| Formula | Space group | System | Functional | Remark | Result |
|---|---|---|---|---|---|
| hexagonal Al$_{5}$C$_{3}$P | P6$_{3}$/mmc, #194 | - | ML-r2SCAN | - | static k value 20.8 |
| orthorhombic SrCaCuO$_{3}$ | Imm2, #44 | - | ML-r2SCAN | - | shear modulus 64 GPa |
| rhombohedral Ti$_{2}$Cu$_{2}$Be$_{15}$ | R-3m, #166 | - | ML-LDA | - | shear modulus 134 GPa |
| triclinic Ca$_{2}$ZrHfSi$_{2}$O$_{10}$ | P-1, #2 | Co dopant on a Hf site (Co$_{Hf}$) | ML-r2SCAN with HSE06 band edges | further charges may be stable | ε(0/1+) − E$_{v}$ 1.11 eV |
| film of crystalline VZn on a-HfO$_{2}$ | - | - | ML-r2SCAN | a learned potential made the glass; this method failed a lab check | EWF 3.89 eV |
| tetragonal Pb$_{5}$ZrTi$_{4}$O$_{15}$ (PZT 20/80) | P4, #75 | - | ML-r2SCAN+rVV10 | - | formation enthalpy -2.62 eV/atom |
| rhombohedral Ag$_{6}$PF$_{12}$ | R-3, #148 | - | ML-r2SCAN | - | formation enthalpy -1.67 eV/atom |
| non-crystalline Ga$_{0.89}$Si$_{0.11}$O$_{1.55}$ | - | - | ML-r2SCAN+rVV10 | a learned potential made the glass | formation energy relative to the pure elements -2.12 eV/atom |
| Zr3GaB | Cmmm | (221) surface | ML-r2SCAN | - | E$_{surf}$ 1.98 J/m2 |
| TiW6Fe | R-3m | Ti and Fe on each other's sites, charge: 0 | ML-r2SCAN | - | formation energy of a pair of neighbouring anti-site defects -0.22 eV |
| AgTa$_{0.25}$Sb$_{0.75}$O$_{3}$/BaSn$_{0.25}$Ge$_{0.75}$O$_{3}$ heterojunction grown on SrTiO$_{3}$(001) | - | - | an ML model of a dielectric-dependent hybrid+SOC | this method failed a lab check | valence band step from BaSn$_{0.25}$Ge$_{0.75}$O$_{3}$ to AgTa$_{0.25}$Sb$_{0.75}$O$_{3}$ 0.31 eV |
| SrYbSi4N7 | P6_3mc | - | ML-r2SCAN | - | effective hole mass 2.57 m0 |
| non-crystalline silicon zirconium aluminum oxynitride (Zr/(Si+Zr+Al) = 0.29, Al/(Si+Zr+Al) = 0.14, N/(N+O) = 0.1) | - | - | ML-r2SCAN+rVV10 | a learned potential made the glass | gravimetric density 3.33 g/cm3 |
| ScPd$_{3}$ on an AlGaN$_{2}$(0001) substrate | - | - | ML-r2SCAN with HSE06 band edges | this method failed a lab check | Schottky barrier height for electrons 2.18 eV |
| Fd-3m Si(100) on R-3m Cs2O(0001) | - | - | ML-r2SCAN+rVV10 with HSE06 band edges | - | valence band step from Cs$_{2}$O to Si 0.22 eV |
| TlPHS3 | P-42m | (001) surface | ML-r2SCAN+rVV10 | - | ionization potential 5.62 eV |